Estimates for ideal, clean interfaces

ML-predicted r2SCAN+rVV10 run on ScAlN₂(110) [wurtzite (10-10)] deposited on BAs(110) finished: interfacial work of separation = 2.5 J/m²
ML-predicted r2SCAN+rVV10 run on FePd(001) deposited on Ra(110) finished: interfacial work of separation = 2.2 J/m²
ML-predicted r2SCAN+rVV10 run on Ta₂N(101̄0) deposited on MoSi₂(001) finished: interfacial work of separation = 4 J/m²
ML-predicted r2SCAN+rVV10 run on K₃AuO(110) deposited on InGaSb₂(112) [zincblende (110)] finished: interfacial work of separation = 0.3 J/m²
ML-predicted r2SCAN+rVV10 run on Ti₃AlN(110) deposited on RbSmSe₂(0001) (remark: this method failed a lab check: work of separation) finished: interfacial work of separation = 0.5 J/m²
ML-predicted r2SCAN+rVV10 run on In(110) deposited on TaRu(111) finished: interfacial work of separation = 3.2 J/m²
ML-predicted r2SCAN+rVV10 run on P63/mmc GaSe(0001) on Immm CsO(010) finished: interfacial work of separation = 0.3 J/m²
ML-predicted r2SCAN+rVV10 run on Pnma Ca2Ge(011) on Ama2 Sr2GeSe4(100) finished: interfacial work of separation = 1.4 J/m²
ML-predicted r2SCAN+rVV10 run on Cu(110) deposited on Bi₂O₂Se(112) (remark: this method failed a lab check: work of separation) finished: interfacial work of separation = 1.3 J/m²
ML-predicted r2SCAN+rVV10 run on LaSF(001) deposited on CdSiAs₂(110) finished: interfacial work of separation = 0.8 J/m²
ML-predicted r2SCAN+rVV10 run on Ag(111) on WSi2(110) (molybdenum disilicide structure) (remark: this method has passed no lab check, and failed one on pairs that react) finished: interfacial work of separation = 2.3 J/m²
ML-predicted r2SCAN+rVV10 run on C2/c GdNbO4(110) on P42/mnm CoF2(100) finished: interfacial work of separation = 1.3 J/m²
ML-predicted r2SCAN+rVV10 run on TiAl(101) on Zr-ended Zr2SnC(0001) (211 MAX structure) (remark: this method has passed no lab check, and failed one on pairs that react) finished: interfacial work of separation = 3.6 J/m²
ML-predicted r2SCAN+rVV10 run on interface between Rh(111) and MgAl₂O₄(001) (remark: this method failed a lab check: a work of adhesion's change between two substrates) finished: interfacial work of separation = 1.1 J/m²
ML-predicted r2SCAN+rVV10 run on Pnma Cr3C(011) on Pnma Ir2Si(001) finished: interfacial work of separation = 5 J/m²
ML-predicted r2SCAN+rVV10 run on Cmcm Hf3AlN(001) on Fm-3m SrCl2(111) (remark: this method failed a lab check: work of separation) finished: interfacial work of separation = 0.6 J/m²
ML-predicted r2SCAN+rVV10 run on P-62m Yb3Si5(10-11) on Pbcn W2C(111) finished: interfacial work of separation = 3.7 J/m²
ML-predicted r2SCAN+rVV10 run on Cmcm CaAg(001) on P63/mmc Ti2GaN(0001) finished: interfacial work of separation = 2.4 J/m²
ML-predicted r2SCAN+rVV10 run on ZrRh₃(100) deposited on K₂Se₃(110) (remark: this method failed a lab check: work of separation) finished: interfacial work of separation = 2.2 J/m²
ML-predicted r2SCAN+rVV10 run on R-3m Sr2NI(0001) on P-3m1 La2O3(01-11) finished: interfacial work of separation = 0.4 J/m²
ML-predicted r2SCAN+rVV10 run on Ta₂Se₃(101̄) deposited on TiAlN₂(001) [rock salt (100)] finished: interfacial work of separation = 1.3 J/m²
ML-predicted r2SCAN+rVV10 run on PdGe(111) deposited on Mg(0001) finished: interfacial work of separation = 2.1 J/m²
ML-predicted r2SCAN+rVV10 run on ZnO(101̄0) deposited on cubic C(111) finished: interfacial work of separation = 3 J/m²
ML-predicted r2SCAN+rVV10 run on PdCu₃(100) deposited on Cu(110) finished: interfacial work of separation = 3.3 J/m²